| compound | symmetry | case | theory | remark | result |
|---|---|---|---|---|---|
| cubic Cs(110) contact on tetragonal Ca4Bi2O(001) | - | - | ML-r2SCAN+rVV10 with HSE06 band edges | this method failed a lab check | electron barrier -0.01 eV |
| Zr | No. 191 | dilute limit of N doping | ML-r2SCAN | - | heat of solution from its element -1.72 eV |
| O6 V2 Zn1 | No. 15 | (021) facet, from the bulk band edges | ML-r2SCAN | - | ionization energy 8.95 eV |
| Ba3 O9 Sb2 Sc1 | No. 164 | - | ML-HSE06 | - | estimated band gap 0.00 eV |
| RuPbO3 | R-3 | carriers: holes | ML-HSE06 with spin-orbit coupling where it matters, averaged at 300 K, over all directions | - | mean hole mass in HSE06 0.99 mₑ |
| C2 Po1 Sc2 | No. 194 | - | ML-r2SCAN | - | bulk modulus 115 GPa |
| Dy2 Mo1 O6 | No. 15 | - | ML-r2SCAN | - | electron effective mass 8.2 electron masses |
| Ir(111) on BaO-ended BaSnO3(001) (cubic perovskite structure) | - | - | ML-r2SCAN+rVV10 with HSE06 band edges | - | electron barrier 0.33 eV |
| Al1 H5 Rb2 | No. 62 | - | ML-r2SCAN | - | electron effective mass 0.70 electron masses |
| interface between La2Ni3 and 6H-SiC(0001) | - | - | ML-r2SCAN | - | interface energy 0.99 J/m² |
| Ba9TePb2S10 | Pm-3m | at 300 K | ML-r2SCAN+rVV10 | - | isotopically pure lattice thermal conductivity 1.86 W/(m K) |
| H1 K8 O3 | No. 166 | - | ML-r2SCAN+rVV10 | - | estimated band gap 0.00 eV |
| Be3Zn5CdSe7S2 | Cc | (101) surface | ML-r2SCAN | - | surface energy 0.43 J/m² |
| Ce1 O10 Pa2 Sc1 Y1 | No. 143 | - | ML-r2SCAN | - | estimated band gap 2.12 eV |
| CoSi on AlGaN2(0001) | - | - | ML-r2SCAN | - | interface energy 2.00 J/m² |
| amorphous Te-Ge-As-Ga (27 at.% Ge, 26 at.% As and 4 at.% Ga, balance Te) | - | - | ML-r2SCAN+rVV10 | a learned potential made the glass | density 5.27 g/cm³ |
| Al2 Pt1 | No. 225 | aluminum diffusing interstitially, path: the easiest | ML-r2SCAN on a learned potential's paths | - | migration barrier 1.32 eV |
| Ag2 Ba1 In2 | No. 62 | (101) facet | ML-r2SCAN | - | surface energy 0.64 J/m² |
| wurtz-stannite AgCd2GaS4 | - | Mg_{Ga} | ML-DD-RSH-CAM | further charges may be stable | transition level above valence band (0/-1) 0.53 eV |
| Ga3 Rh1 | No. 221 | (111) facet | ML-RPBE | - | adsorption energy of OH by RPBE -0.05 eV |
| amorphous Ga9Te91 | - | - | an ML model of a learned potential | - | density 5.71 g/cm³ |
| a-SiO2 with an AlCa metal gate | - | - | ML-r2SCAN | a learned potential made the glass | unrelaxed work of separation 2.19 J/m² |
| Cs2 H4 Rb4 S1 | No. 166 | - | ML-r2SCAN+rVV10 | - | bulk modulus 13.4 GPa |
| a-Al2O3 with a CoAu metal gate | - | - | ML-r2SCAN | a learned potential made the glass; this method failed a lab check | effective work function 4.84 eV |
| Bi2 Cr1 Ni3 Pt13 Sr3 | No. 160 | - | ML-r2SCAN+rVV10 | - | estimated band gap 0.00 eV |
| Na3LiPuO4 | P21/m | - | ML-r2SCAN | - | shear modulus 39.5 GPa |
| amorphous K71Au24Y5 oxide | - | - | ML-r2SCAN | a learned potential made the glass | static dielectric constant 10.5 |
| AuIn2 on Si(001) | - | - | ML-r2SCAN | - | interface energy 0.89 J/m² |
| BaTiAg2Rh3Se16 | P4/mbm | - | ML-HSE06 | - | estimated band gap 0.00 eV |
| In0.625Ga0.375As0.25P0.75/In0.125Ga0.875As on Al0.9375Ga0.0625As(110) | - | - | ML-HSE06 with spin–orbit coupling | this method failed a lab check | hole barrier from the first layer into the second -0.26 eV |
| KBiP2S7 | P21/c | (001) surface, from the bulk band edges | ML-r2SCAN+rVV10 | - | ionization energy 6.11 eV |
| Ba1 Mo3 Ni2 O25 V6 | No. 2 | neutral Vac_{O}, O-rich regime | ML-r2SCAN | - | formation energy 3.80 eV |